{"formula": "N-ended Ta₂N(1̄21̄1)–Ni(111) interface", "xc": "ML-r2SCAN+rVV10", "remark": "this method failed a lab check", "reversible work per unit area to separate the interface into two free surfaces [J/m²]": 3.82}
{"formula": "Sr₂TiO₄(001)–Os(0001) interface", "xc": "ML-r2SCAN+rVV10", "remark": "this method failed a lab check", "reversible work per unit area to separate the interface into two free surfaces [J/m²]": 1.00}
{"formula": "MoO₂(100)–Mg(0001) interface", "xc": "ML-r2SCAN+rVV10", "remark": "this method failed a lab check", "reversible work per unit area to separate the interface into two free surfaces [J/m²]": 1.86}
{"formula": "Pb(111) on CuAlO2(01−12) (delafossite structure)", "xc": "ML-r2SCAN+rVV10", "remark": "this method failed a lab check", "reversible work per unit area to separate the interface into two free surfaces [J/m²]": 0.56}
{"formula": "LiAlO₂(100)–Al₃Sc(111) interface", "xc": "ML-r2SCAN+rVV10", "remark": "this method failed a lab check", "reversible work per unit area to separate the interface into two free surfaces [J/m²]": 0.53}
{"formula": "tetragonal zirconia-structured ZrO₂(101)–Y(0001) interface", "xc": "ML-r2SCAN+rVV10", "remark": "this method failed a lab check", "reversible work per unit area to separate the interface into two free surfaces [J/m²]": 2.15}
{"formula": "PbF₂(110)–Pt(111) interface", "xc": "ML-r2SCAN+rVV10", "remark": "this method failed a lab check", "reversible work per unit area to separate the interface into two free surfaces [J/m²]": 0.67}
{"formula": "CaSnO₃(001)–CuAu(101) interface", "xc": "ML-r2SCAN+rVV10", "remark": "this method failed a lab check", "reversible work per unit area to separate the interface into two free surfaces [J/m²]": 1.24}